1. Lu2W3O12 [Pbcn], Lu on the W site (Lu_W): ML-DFT-HSE06 (remark: further charges may be stable) trap depth Ec − Et (0/-1) 2.91 eV
2. Be2TeS [I-42d], N on Te's site: ML-r2SCAN with HSE06 band edges (remark: further charges may be stable) trap depth Ec − Et (0/-1) 2.84 eV
3. MoTe2 [P-6m2], interstitial H atom (H_i): ML-r2SCAN+rVV10 with HSE06 band edges (remark: further charges may be stable) trap depth Ec − Et (0/-1) 0.01 eV
4. Na3SbO3 [I-43m], O-site Cl (Cl_O): ML-r2SCAN with HSE06 band edges (remark: further charges may be stable) trap depth Ec − Et (0/-1) 1.18 eV
5. ScAgSe2 [P2_12_12_1], Ag vacancy defect (v_Ag): ML-DFT-HSE06 (remark: further charges may be stable) trap depth Ec − Et (0/-1) 1.63 eV
6. BiRhSe [P2_13], Se-site Br (Br_Se): ML-DFT-HSE06 (remark: further charges may be stable) trap depth Ec − Et (0/-1) 0.01 eV
7. La2WO6 [Pmn2_1], La-site Zr (Zr_La): ML-DFT-HSE06 (remark: further charges may be stable) trap depth Ec − Et (0/-1) 0.26 eV
8. MoSeC [P-3m1], Mo vacancy: ML-r2SCAN+rVV10 with HSE06 band edges (remark: further charges may be stable) trap depth Ec − Et (0/-1) 0.50 eV
9. RaLa2O4 [C2/m], Ra on the La site (Ra_La): ML-DFT-HSE06 (remark: further charges may be stable) trap depth Ec − Et (0/-1) 3.54 eV
10. Cu2ZnGaTe4 [I-42m], Zn-site Ge (Ge_Zn): ML-r2SCAN+rVV10 with HSE06 band edges (remark: further charges may be stable) trap depth Ec − Et (0/-1) 0.08 eV
11. Li4SrP2 [R-3m], Ge on P's site: ML-r2SCAN with HSE06 band edges (remark: further charges may be stable) trap depth Ec − Et (0/-1) 0.92 eV
12. Pb2(SO4)Cl2 [C2/c], O on the Cl site (O_Cl): ML-r2SCAN with HSE06 band edges (remark: further charges may be stable) trap depth Ec − Et (0/-1) 3.63 eV